Formula, Method, Remark, Density ρ [g/cm3]
a-Ge14.3In13.9Sn7.5O64.3, ML-r²SCAN+rVV10, a learned potential made the glass, 5.9
"amorphous silver-antimony-selenium (10 at.% Ag, 28 at.% Sb and 62 at.% Se)", ML-r²SCAN+rVV10, a learned potential made the glass, 5.5
amorphous Sb37As17Se46, ML-r²SCAN+rVV10, a learned potential made the glass, 5.2
amorphous Ta78In11Si11 oxide, ML-r²SCAN+rVV10, a learned potential made the glass, 6.9
a-Sn30.8B6.3O46.5N16.4, ML-r²SCAN+rVV10, a learned potential made the glass, 6.0
amorphous Co40Hf33Zr27 oxide, ML-r²SCAN+rVV10, a learned potential made the glass, 7.1
a-Si29.9B5.3O59N5.8, ML-r²SCAN+rVV10, a learned potential made the glass, 2.2
amorphous In46Mg35As11Al8 oxide, ML-r²SCAN+rVV10, a learned potential made the glass, 5.3
amorphous Sn61In26Al13 oxide, ML-r²SCAN+rVV10, a learned potential made the glass, 6.4
a-Si20.8Al8Ti5.9O65.3, ML-r²SCAN+rVV10, a learned potential made the glass, 2.5
"amorphous arsenic-selenium-sulfur (38 at.% As, 3 at.% Se and 59 at.% S)", ML-r²SCAN+rVV10, a learned potential made the glass, 3.1
a-Ti20Ge13.3O66.7, ML-r²SCAN+rVV10, a learned potential made the glass, 3.9
a-Ta28.2Zr2.4O57.6N11.8, ML-r²SCAN+rVV10, a learned potential made the glass, 7.9
a-Hf21.6Ti9.9Sr2.7O65.8, ML-r²SCAN+rVV10, a learned potential made the glass, 7.5
a-Te18.7Si13.7Ge1O66.7, ML-r²SCAN+rVV10, a learned potential made the glass, 4.4
amorphous Sn32Ag24Mg24W20 oxide, ML-r²SCAN+rVV10, a learned potential made the glass, 6.4
amorphous Hf49Al22Zr20Si9 oxynitride with 50% N, ML-r²SCAN+rVV10, a learned potential made the glass, 7.3
"amorphous tungsten-silicon-tellurium-sulfur (26 at.% W, 12 at.% Si, 7 at.% Te and 55 at.% S)", ML-r²SCAN+rVV10, a learned potential made the glass, 5.4
amorphous Ge45Sb20Sn6Te29, ML-r²SCAN+rVV10, a learned potential made the glass, 5.7
amorphous In54Mo46 oxide, ML-r²SCAN+rVV10, a learned potential made the glass, 6.1
a-Hf28Al9.3O47.6N15, ML-r²SCAN+rVV10, a learned potential made the glass, 8.6
a-Zn46.6P1.9O51.5, ML-r²SCAN+rVV10, a learned potential made the glass, 5.4
"amorphous molybdenum-tellurium-selenium (18 at.% Mo, 57 at.% Te and 25 at.% Se)", ML-r²SCAN+rVV10, a learned potential made the glass, 5.4
amorphous W42Ga30Ge28 oxide, ML-r²SCAN+rVV10, a learned potential made the glass, 4.8
amorphous La76Si24 oxide, ML-r²SCAN+rVV10, a learned potential made the glass, 5.6
amorphous copper-selenium (7 at.% Cu and 93 at.% Se), ML-r²SCAN+rVV10, a learned potential made the glass, 4.3
a-Si27.1Zr8.1O53.8N11, ML-r²SCAN+rVV10, a learned potential made the glass, 3.0
"amorphous molybdenum-boron-phosphorus (11 at.% Mo, 23 at.% B and 66 at.% P)", ML-r2SCAN meta-GGA, a learned potential made the glass, 4.2
"amorphous aluminum-antimony-tellurium (4 at.% Al, 15 at.% Sb and 81 at.% Te)", ML-r²SCAN+rVV10, a learned potential made the glass, 5.7
amorphous Fe51B36Si13, ML-r2SCAN meta-GGA, a learned potential made the glass, 6.4
a-Si17.5Al15La4O63.5, ML-r²SCAN+rVV10, a learned potential made the glass, 3.1
"amorphous zinc-arsenic-selenium-sulfur (28 at.% Zn, 5 at.% As, 61 at.% Se and 6 at.% S)", ML-r²SCAN+rVV10, a learned potential made the glass, 4.5